crystal	symmetry	theory	bulk modulus B0 [GPa]
Zn₁₂Au₃Ru₅	R3	ML-DFT-r2SCAN	150